A fitted model's guesses (not first-principles results)

[an ML model of a learned potential] non-crystalline Ge12Sb13Se53S22 (at.%): mass density (ρ) = 4.0 g/cm³
[an ML model of a learned potential] melt-quenched amorphous Al0.49Sc0.28Si0.23O1.615: mass density (ρ) = 3.0 g/cm³
[an ML model of a learned potential] melt-quenched amorphous Al0.58Si0.36Ti0.06O1.71: mass density (ρ) = 2.6 g/cm³
[an ML model of a learned potential] melt-quenched amorphous Al0.56Si0.38Ti0.06O1.72: mass density (ρ) = 2.6 g/cm³
[an ML model of a learned potential] melt-quenched amorphous Si0.79Y0.19Ti0.02O1.905: mass density (ρ) = 2.7 g/cm³
[an ML model of a learned potential] amorphous La62Si38 oxynitride with 21% N: mass density (ρ) = 5.2 g/cm³
[an ML model of a learned potential] amorphous Al52Si35Sr13 oxide: mass density (ρ) = 2.8 g/cm³
[an ML model of a learned potential] melt-quenched amorphous SiLaOxNy (Si:La = 92:8, O:N = 88:12): mass density (ρ) = 2.7 g/cm³
[an ML model of a learned potential] melt-quenched amorphous Te0.36Se0.64: mass density (ρ) = 4.8 g/cm³
[an ML model of a learned potential] melt-quenched amorphous Al0.62Si0.18La0.14Y0.06O1.59: mass density (ρ) = 3.5 g/cm³
[an ML model of a learned potential] amorphous Sb77Ti23 oxide: mass density (ρ) = 4.4 g/cm³
[an ML model of a learned potential] melt-quenched amorphous Al0.56Y0.19La0.17Si0.08O1.54: mass density (ρ) = 4.0 g/cm³
[an ML model of a learned potential] melt-quenched amorphous Al0.45Si0.27Ta0.2Y0.08O1.835: mass density (ρ) = 4.0 g/cm³
[an ML model of a learned potential] melt-quenched amorphous Y0.51Al0.29Si0.2O1.6: mass density (ρ) = 4.1 g/cm³
[an ML model of a learned potential] melt-quenched amorphous SiScYOxNy (Si:Sc:Y = 57:34:9, O:N = 67:33): mass density (ρ) = 3.3 g/cm³
[an ML model of a learned potential] melt-quenched amorphous LaSiOxNy (La:Si = 51:49, O:N = 72:28): mass density (ρ) = 4.9 g/cm³
[an ML model of a learned potential] melt-quenched amorphous SiTiOxNy (Si:Ti = 83:17, O:N = 63:37): mass density (ρ) = 2.8 g/cm³
[an ML model of a learned potential] melt-quenched amorphous Si0.05As0.87Sb0.08: mass density (ρ) = 4.7 g/cm³
[an ML model of a learned potential] amorphous Sb10Ge16Se53S21: mass density (ρ) = 3.9 g/cm³
[an ML model of a learned potential] melt-quenched amorphous Ga0.1Ge0.24Te0.2Se0.46: mass density (ρ) = 4.6 g/cm³
[an ML model of a learned potential] melt-quenched amorphous Ge0.23Si0.07As0.33Te0.37: mass density (ρ) = 4.9 g/cm³
[an ML model of a learned potential] amorphous Si31Se49S20: mass density (ρ) = 2.7 g/cm³
[an ML model of a learned potential] melt-quenched amorphous Si0.34Se0.66: mass density (ρ) = 3.0 g/cm³
[an ML model of a learned potential] melt-quenched amorphous SiMgOxNy (Si:Mg = 95:5, O:N = 79:21): mass density (ρ) = 2.5 g/cm³
[an ML model of a learned potential] melt-quenched amorphous Ge0.18Sb0.06Te0.47Se0.29: mass density (ρ) = 5.0 g/cm³
[an ML model of a learned potential] melt-quenched amorphous Si0.39Mg0.37La0.24O1.51: mass density (ρ) = 3.8 g/cm³
[an ML model of a learned potential] non-crystalline (TiO2)0.647(Al2O3)0.176(SiO2)0.176: mass density (ρ) = 3.6 g/cm³
[an ML model of a learned potential] melt-quenched amorphous Si0.49Ta0.42Sr0.09O2.12: mass density (ρ) = 4.6 g/cm³
[an ML model of a learned potential] melt-quenched amorphous As0.12Se0.62S0.26: mass density (ρ) = 3.6 g/cm³
[an ML model of a learned potential] melt-quenched amorphous Mg0.55Al0.3Ta0.15O1.375: mass density (ρ) = 4.2 g/cm³
[an ML model of a learned potential] melt-quenched amorphous Al0.46Y0.29Sc0.16Si0.09O1.545: mass density (ρ) = 3.8 g/cm³
[an ML model of a learned potential] melt-quenched amorphous Ge0.19Si0.16Te0.65: mass density (ρ) = 4.8 g/cm³